Li3TlIn2O6 (Pc, No. 7) | ML-HSE06 | enthalpy of formation -1.6 eV atom⁻¹